Machine-learning estimates, not calculations

* 2H-molybdenum disulfide (space group #194), F_S–Sr_Mo center: ML-estimated HSE06 pairing energy (neutral defects, isolated defects minus complex) 2.24 eV